At the ML-r2SCAN+D4 level, GeSe3Si(001) surface (#12) shows an E_vac − E_VBM of 5.38 eV.

At the ML-r2SCAN+rVV10 level, amorphous Hf51Ta34Mo15 oxide (remark: a learned potential made the glass) shows a modulus of elasticity of 106 GPa.